## amorphous W75Ti19B6
ML-DFT-r2SCAN results
remark: a learned potential made the glass
average nearest-neighbor bond length: 2.850 angstrom

## amorphous As₆Se₅₉Te₃₅
ML-r²SCAN+rVV10 results
remark: a learned potential made the glass
average nearest-neighbor bond length: 2.550 angstrom

## amorphous Al₀.₆₇Hf₀.₃₃O₁.₂₁₁N₀.₃₀₃
ML-r²SCAN+rVV10 results
remark: a learned potential made the glass
average nearest-neighbor bond length: 1.943 angstrom

## amorphous In65Hf21Zn14 oxide
ML-r²SCAN+rVV10 results
remark: a learned potential made the glass
average nearest-neighbor bond length: 2.127 angstrom

## amorphous Hf67Sc24Si9 oxynitride with 50% N
ML-r²SCAN+rVV10 results
remark: a learned potential made the glass
average nearest-neighbor bond length: 2.107 angstrom

## amorphous Si₃₄Sb₁₂Se₅₄
ML-r²SCAN+rVV10 results
remark: a learned potential made the glass
average nearest-neighbor bond length: 2.383 angstrom

## amorphous Ta₆₈Al₃₂
ML-DFT-r2SCAN results
remark: a learned potential made the glass
average nearest-neighbor bond length: 2.926 angstrom

## amorphous 23.5In₂O₃–34.6ZnO–30.9HfO₂–11.1SnO₂ (mol%)
ML-r²SCAN+rVV10 results
remark: a learned potential made the glass
average nearest-neighbor bond length: 2.096 angstrom

## amorphous 58.7La₂O₃–34.9ZrO₂–6.3SiO₂ (mol%)
ML-r²SCAN+rVV10 results
remark: a learned potential made the glass
average nearest-neighbor bond length: 2.381 angstrom

## amorphous 26.6B₂O₃–46.8SiO₂–26.6TiO₂ (mol%)
ML-r²SCAN+rVV10 results
remark: a learned potential made the glass
average nearest-neighbor bond length: 1.591 angstrom

## amorphous 54.7Al₂O₃–16.2Y₂O₃–29.1ZrO₂ (mol%)
ML-r²SCAN+rVV10 results
remark: a learned potential made the glass
average nearest-neighbor bond length: 1.993 angstrom

## amorphous Ge₁₂S₆₈Te₂₀
ML-r²SCAN+rVV10 results
remark: a learned potential made the glass
average nearest-neighbor bond length: 2.288 angstrom

## amorphous Ir63Mn17Fe16Cr4
ML-DFT-r2SCAN results
remark: a learned potential made the glass
average nearest-neighbor bond length: 2.692 angstrom

## amorphous Sn43Ge23S34
ML-r²SCAN+rVV10 results
remark: a learned potential made the glass
average nearest-neighbor bond length: 2.596 angstrom

## amorphous Zr45Ta31La24 oxide
ML-r²SCAN+rVV10 results
remark: a learned potential made the glass
average nearest-neighbor bond length: 2.196 angstrom

## amorphous 68.8MgO–23.7TeO₂–7.5Bi₂O₃ (mol%)
ML-r²SCAN+rVV10 results
remark: a learned potential made the glass
average nearest-neighbor bond length: 2.054 angstrom

## amorphous Ni₈₁B₁₅Ta₄
ML-DFT-r2SCAN results
remark: a learned potential made the glass
average nearest-neighbor bond length: 2.417 angstrom

## amorphous Si₅₀C₅₀ (2.662 g/cc)
ML-r²SCAN+rVV10 results
remark: a learned potential made the glass
average nearest-neighbor bond length: 1.927 angstrom

## amorphous Sb₁₁B₃S₈₆
ML-r²SCAN+rVV10 results
remark: a learned potential made the glass
average nearest-neighbor bond length: 2.201 angstrom

## amorphous Si41C31B14N14 at 2.229 g/cm³
ML-r²SCAN+rVV10 results
remark: a learned potential made the glass
average nearest-neighbor bond length: 1.856 angstrom

## amorphous Hf89La6N5 oxide
ML-r²SCAN+rVV10 results
remark: a learned potential made the glass
average nearest-neighbor bond length: 2.120 angstrom

## amorphous 42.3Al₂O₃–46.2ZrO₂–11.5Ta₂O₅ (mol%)
ML-r²SCAN+rVV10 results
remark: a learned potential made the glass
average nearest-neighbor bond length: 1.954 angstrom

## amorphous Sn₁₃Se₅₄Ta₃₃
ML-r²SCAN+rVV10 results
remark: a learned potential made the glass
average nearest-neighbor bond length: 2.635 angstrom

## amorphous Ge₂₁Sb₁₀Si₆₉
ML-r²SCAN+rVV10 results
remark: a learned potential made the glass
average nearest-neighbor bond length: 2.488 angstrom

## amorphous B72Si21Zr7 oxide
ML-r²SCAN+rVV10 results
remark: a learned potential made the glass
average nearest-neighbor bond length: 1.503 angstrom

## amorphous Si51B29Lu14Al6 oxynitride with 16% N
ML-r²SCAN+rVV10 results
remark: a learned potential made the glass
average nearest-neighbor bond length: 1.739 angstrom

## amorphous Zr₀.₄₅Al₀.₃₄Y₀.₁₁Bi₀.₁O₀.₇₇₄N₀.₆₃₄
ML-r²SCAN+rVV10 results
remark: a learned potential made the glass
average nearest-neighbor bond length: 2.118 angstrom

## amorphous Sb₁₄As₂₁Se₄₇Te₁₈
ML-r²SCAN+rVV10 results
remark: a learned potential made the glass
average nearest-neighbor bond length: 2.575 angstrom

## amorphous 61.5HfO₂–28.2Al₂O₃–10.3ZrO₂ (mol%)
ML-r²SCAN+rVV10 results
remark: a learned potential made the glass
average nearest-neighbor bond length: 2.003 angstrom

## amorphous Si₄₅Ta₅₅ (2.428 g/cc)
ML-r²SCAN+rVV10 results
remark: a learned potential made the glass
average nearest-neighbor bond length: 2.401 angstrom

## amorphous 43.8Ta₂O₅–43.8BaO–12.5Bi₂O₃ (mol%)
ML-r²SCAN+rVV10 results
remark: a learned potential made the glass
average nearest-neighbor bond length: 2.320 angstrom

## amorphous Co₆₄B₁₂Ta₂₄
ML-DFT-r2SCAN results
remark: a learned potential made the glass
average nearest-neighbor bond length: 2.552 angstrom